melt-quenched amorphous Si–B–Hf–O (16.4 at.% Si, 13.9 at.% B, 5.3 at.% Hf and 64.3 at.% O) by ML-DFT-r2SCAN (remark: a learned potential made the glass) -> low-frequency dielectric constant 4.99
melt-quenched amorphous Ga₄N (density 2.565 g/cm³) by ML-DFT-r2SCAN (remark: a learned potential made the glass) -> low-frequency dielectric constant 19.2
melt-quenched amorphous Si–La–Ti–O (20 at.% Si, 13.9 at.% La, 1.8 at.% Ti and 64.3 at.% O) by ML-DFT-r2SCAN (remark: a learned potential made the glass) -> low-frequency dielectric constant 12.1
melt-quenched amorphous Al–Sr–Ti–O (28.3 at.% Al, 7.3 at.% Sr, 4.9 at.% Ti and 59.5 at.% O) by ML-DFT-r2SCAN (remark: a learned potential made the glass) -> low-frequency dielectric constant 10.3
amorphous H36Al20N35C9 at 1.959 g/cm³ by ML-DFT-r2SCAN (remark: a learned potential made the glass) -> low-frequency dielectric constant 5.99
melt-quenched amorphous La–Ti–O (20.2 at.% La, 16.5 at.% Ti and 63.3 at.% O) by ML-DFT-r2SCAN (remark: a learned potential made the glass) -> low-frequency dielectric constant 24.2
melt-quenched amorphous Bi–Sc–Al–O–N (27.8 at.% Bi, 13.1 at.% Sc, 2.6 at.% Al, 39 at.% O and 17.5 at.% N) by ML-DFT-r2SCAN (remark: a learned potential made the glass) -> low-frequency dielectric constant 25.6
melt-quenched amorphous Ti–La–Ta–O (16.9 at.% Ti, 14.8 at.% La, 3.5 at.% Ta and 64.8 at.% O) by ML-DFT-r2SCAN (remark: a learned potential made the glass) -> low-frequency dielectric constant 24.9
melt-quenched amorphous Si–La–O–N (33.2 at.% Si, 8.3 at.% La, 18.2 at.% O and 40.4 at.% N) by ML-DFT-r2SCAN (remark: a learned potential made the glass) -> low-frequency dielectric constant 11.8
melt-quenched amorphous Si–In–O (29.1 at.% Si, 5.1 at.% In and 65.8 at.% O) by ML-DFT-r2SCAN (remark: a learned potential made the glass) -> low-frequency dielectric constant 4.97
melt-quenched amorphous Si–Ta–Sr–O (15.8 at.% Si, 13.9 at.% Ta, 1.9 at.% Sr and 68.4 at.% O) by ML-DFT-r2SCAN (remark: a learned potential made the glass) -> low-frequency dielectric constant 9.0
melt-quenched amorphous Ge–Zr–Zn–O (19.2 at.% Ge, 10.8 at.% Zr, 4.9 at.% Zn and 65 at.% O) by ML-DFT-r2SCAN (remark: a learned potential made the glass) -> low-frequency dielectric constant 12.1